Approximate values from a learned model for known or invented materials.

ML-r²SCAN+U run on Ag₂NiBH₇ in P1, No. 1 finished: hole effective mass = 1.01 m_e
ML-DFT-PBEsol run on TiFeSi₄ in F222, No. 22 finished: ρ(300 K) = 41.0 uOhm cm
ML-r²SCAN+rVV10 with HSE06 band edges run on Pm-3m NbRh3(110) on R-3 CaPdF6(01-12) (remark: this method failed a lab check) finished: electron injection barrier = 0.83 eV
ML-DFT-r2SCAN run on amorphous SiO₂/HfO₂ stack with an oxide layer whose cations are 50% scandium and 50% technetium (remark: a learned potential made the glass; this method failed a lab check; the HfO2 is largely crystalline) finished: ΔVth = -0.217 V
ML-DFT-r2SCAN run on EuY₂Te₄ in P2/m, No. 10, (111)-oriented surface finished: work function = 3.99 eV
ML-DFT-r2SCAN run on SnP in Pnnm, No. 58, (110)-oriented surface finished: ΔE_NH₃* (r2SCAN) = -0.73 eV
ML-DFT-r2SCAN run on amorphous SiO₂/HfO₂ stack with an oxide layer whose cations are 75% germanium and 25% sodium (remark: a learned potential made the glass; this method failed a lab check; the HfO2 is largely crystalline) finished: ΔVth = -0.555 V
ML-r²SCAN, quasi-harmonic to first order run on CaZr21NiC9 in P-3m1 finished: αV/3 at room temperature (r2SCAN) = 6.4 ppm/°C
ML-DFT-r2SCAN run on Ti₂CoRhBi₂ in Pm, No. 6 finished: hole effective mass = 1.09 m_e
ML-DFT-HSE06 run on a-Si–Al–Ti–O–N (21.3 at.% Si, 16.9 at.% Al, 2 at.% Ti, 35.9 at.% O and 23.9 at.% N) (remark: a learned potential made the glass) finished: estimated electronic gap counting tail states = 3.39 eV
ML-DFT-r2SCAN run on Rb3InO3 in C2/m, (101) surface finished: E_vac − E_VBM = 3.04 eV
ML-DFT-r2SCAN run on a-Si₂₁.₆P₇.₂B₃.₉O₆₇.₂ (remark: a learned potential made the glass) finished: static dielectric constant = 3.98
ML-DFT-r2SCAN run on a-Si–Mg–O–N (26.9 at.% Si, 13.8 at.% Mg, 42.7 at.% O and 16.6 at.% N) (remark: a learned potential made the glass) finished: E_form = -2.34 eV/atom
ML-DFT-r2SCAN run on AlN (0001) with a CuAl overlayer finished: interfacial energy γ = 1.97 J/m²
ML-DFT-HSE06 run on LiSr₄AgSb₂Se₂ in Pmmn, No. 59, neutral Se monovacancy, Se-rich finished: defect formation enthalpy ΔHf = 4.99 eV
ML-DFT-HSE06 run on AgInGeTe4 in I-4, Sb on Ge's site (remark: further charges may be stable) finished: E(+1/0) - E_VBM = 0.67 eV
ML-r²SCAN+rVV10 run on Ag₂TiTeO₆ in R3, No. 146 finished: ΔEf = -1.49 eV/atom
ML-DFT-HSE06 run on K₂SnSi₃As₆ in C2/c, No. 15, Si-on-As antisite (remark: further charges may be stable) finished: E(+1/0) - E_VBM = 0.11 eV
ML-r²SCAN+U run on Ca₆MnO₈ in Fm3̄m, No. 225, 300 K finished: isotope-pure lattice thermal conductivity (LTC) = 10.1 W m⁻¹ K⁻¹
ML-r²SCAN+rVV10 run on Cmcm La₃TaO₇ (100) grown on Pm3̄m SrZrO₃ (110) (remark: this method failed a lab check) finished: interface separation energy = 1.17 J/m²
ML-DFT-r2SCAN run on CoTi metallic glass (atomic ratio Co:Ti = 85:15) (remark: a learned potential made the glass) finished: E_form = 0.00 eV/atom
ML-DFT-r2SCAN run on amorphous SiO₂/HfO₂ stack with an oxide layer whose cations are 75% actinium and 25% mercury (remark: a learned potential made the glass; this method failed a lab check; the HfO2 is largely crystalline) finished: ΔVth = -0.781 V
ML-r²SCAN+rVV10 run on Rb₁₂YSn₁₀Br₁₄F₂₁ in P2₁/c, No. 14 (remark: without LO-TO splitting) finished: top zone-centre optical mode = 479 cm^-1
ML-BEEF-vdW, on RPBE's structures run on NiSiSb₂ in P3̄m1, No. 164, (011̄1)-oriented surface finished: adsorption energy ΔE_H calculated with the BEEF-vdW functional = 0.01 eV
ML-r²SCAN and r²SCAN+rVV10 run on K₁₄Na₂SiGe₇As₁₆ in P1, No. 1 finished: static dielectric constant κ = 10.5
ML-DFT-r2SCAN run on LaFe₁₀Ga₃C in Fmm2, No. 42 finished: G-modulus = 62 GPa
ML-r²SCAN+rVV10 run on Li₂PtI₆ in R3̄, No. 148 finished: hole effective mass = 1.47 m_e
ML-HSE06 + SOC run on Hg₀.₄₃₇₅Cd₀.₅₆₂₅S₀.₃₇₅Se₀.₆₂₅/Al₀.₁₈₇₅In₀.₈₁₂₅As heterostructure, strained to InP (110) (remark: this method failed a lab check) finished: valence band offset ΔEv (positive if lower in In₀.₈₁₂₅Al₀.₁₈₇₅As) = -0.55 eV
ML-DFT-r2SCAN run on Bi₂MgSnO₆ in P2₁/c, No. 14, (010)-oriented surface finished: surface energy per unit area = 0.99 J/m²
ML-HSE06 on a learned potential's paths run on MnAl₅F₁₈ in P1̄, No. 2, F vacancy diffusion, ion charge: 2, path: the easiest finished: migration energy = 0.79 eV
ML-DFT-r2SCAN run on Na2Ba6Nb2O9(PO4)2 in P-3m1 finished: ΔEf = -3.00 eV/atom
ML-r²SCAN with HSE06 band edges run on GaP in P63mc, Sn on P's site, in the growth that favours it most (remark: further charges may be stable) finished: energy of defect formation with the Fermi level at the gap centre = 1.08 eV